Estimated by a model fitted to DFT

{"formula": "P63/mmc Ti2AlN(10-10) on Fddd RuAl2(111)", "xc": "estimated r2SCAN+rVV10", "remark": "this method failed a lab check: work of separation", "work per unit area to separate the interface into two free surfaces [J m⁻²]": 1.68}
{"formula": "TiRu(111) on top of AlN(10-10)", "xc": "estimated r2SCAN+rVV10", "remark": "this method failed a lab check: work of separation", "work per unit area to separate the interface into two free surfaces [J m⁻²]": 2.51}
{"formula": "Y2Ti2O7(100) on top of RbI(100)", "xc": "estimated r2SCAN+rVV10", "work per unit area to separate the interface into two free surfaces [J m⁻²]": 0.6}
{"formula": "Mo5Si3(110) on top of CrB4(001)", "xc": "estimated r2SCAN+rVV10", "work per unit area to separate the interface into two free surfaces [J m⁻²]": 4.18}
{"formula": "Sr(0001) on top of LiPb(11-20)", "xc": "estimated r2SCAN+rVV10", "work per unit area to separate the interface into two free surfaces [J m⁻²]": 1.18}
{"formula": "Sn(100) on top of NbB2(11-20)", "xc": "estimated r2SCAN+rVV10", "work per unit area to separate the interface into two free surfaces [J m⁻²]": 1.92}
{"formula": "LiPb(01-12) on top of TiSi(001)", "xc": "estimated r2SCAN+rVV10", "work per unit area to separate the interface into two free surfaces [J m⁻²]": 1.36}
{"formula": "Nb21S8(110) on top of Er(10-10)", "xc": "estimated r2SCAN+rVV10", "work per unit area to separate the interface into two free surfaces [J m⁻²]": 3.13}
{"formula": "F-43m ZrCoBi(100) on I4/mmm Sr2TiO4(001)", "xc": "estimated r2SCAN+rVV10", "work per unit area to separate the interface into two free surfaces [J m⁻²]": 1.03}
{"formula": "SrSn(010) on top of AgGaSe2(101)", "xc": "estimated r2SCAN+rVV10", "remark": "this method failed a lab check: work of separation", "work per unit area to separate the interface into two free surfaces [J m⁻²]": 0.91}
{"formula": "film of Ni(001) on orthorhombic perovskite-type SrHfO3(001)", "xc": "estimated r2SCAN+rVV10", "remark": "this method failed a lab check: a work of adhesion's change between two substrates", "reversible work per unit area to separate the interface into two free surfaces [J m⁻²]": 1.78}
{"formula": "Ni3C(01-12) on top of AuZn(100)", "xc": "estimated r2SCAN+rVV10", "work per unit area to separate the interface into two free surfaces [J m⁻²]": 3.73}
{"formula": "V8N(110) on top of Ag(100)", "xc": "estimated r2SCAN+rVV10", "work per unit area to separate the interface into two free surfaces [J m⁻²]": 3.03}
{"formula": "R-3m Y2C(10-14) on Fm-3m Cs2SnCl6(100)", "xc": "estimated r2SCAN+rVV10", "remark": "this method failed a lab check: work of separation", "work per unit area to separate the interface into two free surfaces [J m⁻²]": 1.56}
{"formula": "Ti3O(10-10) on top of NiSi2(110)", "xc": "estimated r2SCAN+rVV10", "work per unit area to separate the interface into two free surfaces [J m⁻²]": 3.03}
{"formula": "P4/nmm ZrS(001) on F-43m GaAs(100)", "xc": "estimated r2SCAN+rVV10", "remark": "this method failed a lab check: work of separation", "work per unit area to separate the interface into two free surfaces [J m⁻²]": 0.41}
{"formula": "Pm-3m YAg(110) on Fm-3m Ag(100)", "xc": "estimated r2SCAN+rVV10", "work per unit area to separate the interface into two free surfaces [J m⁻²]": 2.22}
{"formula": "Ni(100) on top of CrB4(100)", "xc": "estimated r2SCAN+rVV10", "work per unit area to separate the interface into two free surfaces [J m⁻²]": 5.08}
{"formula": "Ta2AlC(0001) on top of PtAl(111)", "xc": "estimated r2SCAN+rVV10", "work per unit area to separate the interface into two free surfaces [J m⁻²]": 4.61}
{"formula": "Ho(0001) on top of TaN(10-10) [P-6m2]", "xc": "estimated r2SCAN+rVV10", "work per unit area to separate the interface into two free surfaces [J m⁻²]": 3.36}
{"formula": "film of Pt(001) on aluminium diboride-type YB2(10−11)", "xc": "estimated r2SCAN+rVV10", "remark": "this method has passed no lab check, and failed one on pairs that react", "reversible work per unit area to separate the interface into two free surfaces [J m⁻²]": 4.41}
{"formula": "RuSi(100) on top of Na2PtO2(001)", "xc": "estimated r2SCAN+rVV10", "work per unit area to separate the interface into two free surfaces [J m⁻²]": 1.1}
{"formula": "Fm-3m ScSb(100) on P63/mmc Ti2AlC(0001)", "xc": "estimated r2SCAN+rVV10", "work per unit area to separate the interface into two free surfaces [J m⁻²]": 2.85}
{"formula": "Fm-3m Ir(100) on P42/mnm TiO2(100)", "xc": "estimated r2SCAN+rVV10", "remark": "this method failed a lab check: work of separation", "work per unit area to separate the interface into two free surfaces [J m⁻²]": 1.33}